Properties predicted by machine learning for known or invented materials (not simulated directly):

ML-r2SCAN with HSE06's shift predicts that amorphous B70Si30 oxynitride with 45% N (remark: a learned potential made the glass; this method failed a lab check) has an estimated Tauc gap of 5.0 eV.